Predictions of a model fitted to DFT for known or invented materials (not simulated directly).

When In0.625Al0.375P/Al0.5625Ga0.4375As0.9375Sb0.0625 on AlSb(001) is calculated with ML-HSE06+SOC (remark: this method failed a lab check), the valence band step from Al₀.₅₆₂₅Ga₀.₄₃₇₅As₀.₉₃₇₅Sb₀.₀₆₂₅ to In₀.₆₂₅Al₀.₃₇₅P is -0.38 eV.

When the In₀.₀₆₂₅Ga₀.₉₃₇₅As₀.₂₅P₀.₇₅–GaAs₀.₁₈₇₅P₀.₅Sb₀.₃₁₂₅ heterointerface, (110) orientation, at the in-plane lattice constant of AlP₀.₈₁₂₅Sb₀.₁₈₇₅ is calculated with ML-HSE06+SOC (remark: this method failed a lab check), the valence band step from GaAs₀.₁₈₇₅P₀.₅Sb₀.₃₁₂₅ to In₀.₀₆₂₅Ga₀.₉₃₇₅As₀.₂₅P₀.₇₅ is -0.58 eV.

We ran ML-HSE06+SOC on the Hg₀.₃₇₅Zn₀.₆₂₅Se–Al₀.₀₆₂₅Ga₀.₉₃₇₅As₀.₇₅Sb₀.₂₅ heterointerface, (001) orientation, at the in-plane lattice constant of InP (remark: this method failed a lab check) and found that its valence band step from Al₀.₀₆₂₅Ga₀.₉₃₇₅As₀.₇₅Sb₀.₂₅ to Hg₀.₃₇₅Zn₀.₆₂₅Se is -0.77 eV.

We ran ML-HSE06+SOC on the Cd₀.₅Mg₀.₅Se–CdSe heterointerface, (001) orientation, at the in-plane lattice constant of ZnTe (remark: this method failed a lab check) and found that its valence band step from CdSe to Cd₀.₅Mg₀.₅Se is -0.34 eV.

We ran ML-HSE06+SOC on the Ge–Ge₀.₉₃₇₅Ca₀.₀₆₂₅ heterointerface, (110) orientation, at the in-plane lattice constant of GaAs (remark: this method failed a lab check) and found that its valence band step from Ge₀.₉₃₇₅Ca₀.₀₆₂₅ to Ge is 0.03 eV.

When Al0.3125Ga0.6875Sb/In0.3125Al0.1875Ga0.5P on InAs(001) is calculated with ML-HSE06+SOC (remark: this method failed a lab check), the valence band step from In₀.₃₁₂₅Al₀.₁₈₇₅Ga₀.₅P to Al₀.₃₁₂₅Ga₀.₆₈₇₅Sb is 0.57 eV.

We ran ML-HSE06+SOC on Zn0.5Cd0.5S/Si0.375Ge0.625 on AlAs0.0625P0.9375(110) (remark: this method failed a lab check) and found that its valence band step from Si₀.₃₇₅Ge₀.₆₂₅ to Zn₀.₅Cd₀.₅S is -1.87 eV.

We ran ML-HSE06+SOC on the Al₀.₆₈₇₅Ga₀.₃₁₂₅As–GaAs heterointerface, (001) orientation, at the in-plane lattice constant of In₀.₆₈₇₅Al₀.₃₁₂₅P (remark: this method failed a lab check) and found that its valence band step from GaAs to Al₀.₆₈₇₅Ga₀.₃₁₂₅As is -0.41 eV.

When In0.1875Al0.6875Ga0.125N/Mg0.0625Cd0.0625Zn0.875O on In0.1875Ga0.8125N(0001) is calculated with ML-HSE06+SOC (remark: this method failed a lab check), the valence band step from Mg₀.₀₆₂₅Cd₀.₀₆₂₅Zn₀.₈₇₅O to In₀.₁₈₇₅Al₀.₆₈₇₅Ga₀.₁₂₅N is -0.25 eV.

When In0.5Ga0.5P/GaAs0.8125Sb0.1875 on In0.1875Ga0.8125As(001) is calculated with ML-HSE06+SOC (remark: this method failed a lab check), the valence band step from GaAs₀.₈₁₂₅Sb₀.₁₈₇₅ to In₀.₅Ga₀.₅P is -0.62 eV.

When AlAs0.875Sb0.125/Zn0.4375Cd0.5625S on Ge(110) is calculated with ML-HSE06+SOC (remark: this method failed a lab check), the valence band step from Zn₀.₄₃₇₅Cd₀.₅₆₂₅S to AlAs₀.₈₇₅Sb₀.₁₂₅ is 1.45 eV.

We ran ML-HSE06+SOC on the In₀.₅₆₂₅Ga₀.₄₃₇₅As–InAs₀.₃₁₂₅P₀.₆₈₇₅ heterointerface, (001) orientation, at the in-plane lattice constant of GaSb (remark: this method failed a lab check) and found that its valence band step from InAs₀.₃₁₂₅P₀.₆₈₇₅ to In₀.₅₆₂₅Ga₀.₄₃₇₅As is 0.29 eV.

We ran ML-HSE06+SOC on the In₀.₅Ga₀.₅As₀.₉₃₇₅P₀.₀₆₂₅–In₀.₁₈₇₅Al₀.₅Ga₀.₃₁₂₅As₀.₃₇₅P₀.₆₂₅ heterointerface, (001) orientation, at the in-plane lattice constant of In₀.₄₃₇₅Ga₀.₅₆₂₅As (remark: this method failed a lab check) and found that its valence band step from In₀.₁₈₇₅Al₀.₅Ga₀.₃₁₂₅As₀.₃₇₅P₀.₆₂₅ to In₀.₅Ga₀.₅As₀.₉₃₇₅P₀.₀₆₂₅ is 0.32 eV.

When the In₀.₃₁₂₅Al₀.₆₈₇₅As₀.₅Sb₀.₅–In₀.₆₈₇₅Ga₀.₃₁₂₅As₀.₄₃₇₅Sb₀.₅₆₂₅ heterointerface, (001) orientation, at the in-plane lattice constant of InAs is calculated with ML-HSE06+SOC (remark: this method failed a lab check), the valence band step from In₀.₆₈₇₅Ga₀.₃₁₂₅As₀.₄₃₇₅Sb₀.₅₆₂₅ to In₀.₃₁₂₅Al₀.₆₈₇₅As₀.₅Sb₀.₅ is -0.40 eV.

We ran ML-HSE06+SOC on the Si₀.₃₄₃₇₅Ge₀.₆₅₆₂₅–Si₀.₈₇₅Ge₀.₁₂₅ heterointerface, (001) orientation, at the in-plane lattice constant of Si (remark: this method failed a lab check) and found that its valence band step from Si₀.₈₇₅Ge₀.₁₂₅ to Si₀.₃₄₃₇₅Ge₀.₆₅₆₂₅ is 0.56 eV.

When the Al₀.₆₂₅Ga₀.₃₇₅Sb–In₀.₂₅Ga₀.₇₅P heterointerface, (110) orientation, at the in-plane lattice constant of GaAs₀.₁₂₅P₀.₈₇₅ is calculated with ML-HSE06+SOC (remark: this method failed a lab check), the valence band step from In₀.₂₅Ga₀.₇₅P to Al₀.₆₂₅Ga₀.₃₇₅Sb is 1.45 eV.

When the InAs–In₀.₄₃₇₅Al₀.₅Ga₀.₀₆₂₅As heterointerface, (110) orientation, at the in-plane lattice constant of GaSb is calculated with ML-HSE06+SOC (remark: this method failed a lab check), the valence band step from In₀.₄₃₇₅Al₀.₅Ga₀.₀₆₂₅As to InAs is 0.09 eV.

We ran ML-HSE06+SOC on the In₀.₉₃₇₅Ga₀.₀₆₂₅As₀.₉₃₇₅Sb₀.₀₆₂₅–In₀.₃₁₂₅Al₀.₆₈₇₅As heterointerface, (110) orientation, at the in-plane lattice constant of AlSb (remark: this method failed a lab check) and found that its valence band step from In₀.₃₁₂₅Al₀.₆₈₇₅As to In₀.₉₃₇₅Ga₀.₀₆₂₅As₀.₉₃₇₅Sb₀.₀₆₂₅ is 0.16 eV.

When the Hg₀.₃₁₂₅Mg₀.₆₈₇₅S₀.₆₂₅Te₀.₃₇₅–Zn₀.₂₅Cd₀.₇₅Se heterointerface, (001) orientation, at the in-plane lattice constant of GaSb is calculated with ML-HSE06+SOC (remark: this method failed a lab check), the valence band step from Zn₀.₂₅Cd₀.₇₅Se to Hg₀.₃₁₂₅Mg₀.₆₈₇₅S₀.₆₂₅Te₀.₃₇₅ is 0.11 eV.

When the GaAs–In₀.₁₂₅Al₀.₄₃₇₅Ga₀.₄₃₇₅As heterointerface, (110) orientation, at the in-plane lattice constant of GaAs is calculated with ML-HSE06+SOC (remark: this method failed a lab check), the valence band step from In₀.₁₂₅Al₀.₄₃₇₅Ga₀.₄₃₇₅As to GaAs is 0.17 eV.

When the Si₀.₅₃₁₂₅Ge₀.₃₄₃₇₅Sn₀.₁₂₅–Al₀.₇₅Ga₀.₂₅As heterointerface, (110) orientation, at the in-plane lattice constant of Ge is calculated with ML-HSE06+SOC (remark: this method failed a lab check), the valence band step from Al₀.₇₅Ga₀.₂₅As to Si₀.₅₃₁₂₅Ge₀.₃₄₃₇₅Sn₀.₁₂₅ is 0.80 eV.

We ran ML-HSE06+SOC on the In₀.₁₈₇₅Ga₀.₈₁₂₅As₀.₃₁₂₅P₀.₆₈₇₅–Al₀.₅Ga₀.₅As₀.₅P₀.₅ heterointerface, (001) orientation, at the in-plane lattice constant of GaP (remark: this method failed a lab check) and found that its valence band step from Al₀.₅Ga₀.₅As₀.₅P₀.₅ to In₀.₁₈₇₅Ga₀.₈₁₂₅As₀.₃₁₂₅P₀.₆₈₇₅ is 0.26 eV.

When the GaAs–GaAs₀.₆₂₅P₀.₃₇₅ heterointerface, (001) orientation, at the in-plane lattice constant of Al₀.₀₆₂₅In₀.₉₃₇₅P is calculated with ML-HSE06+SOC (remark: this method failed a lab check), the valence band step from GaAs₀.₆₂₅P₀.₃₇₅ to GaAs is 0.07 eV.

When the GaSb–In₀.₄₃₇₅Ga₀.₅₆₂₅As heterointerface, (001) orientation, at the in-plane lattice constant of InAs₀.₇₅Sb₀.₂₅ is calculated with ML-HSE06+SOC (remark: this method failed a lab check), the valence band step from In₀.₄₃₇₅Ga₀.₅₆₂₅As to GaSb is 0.31 eV.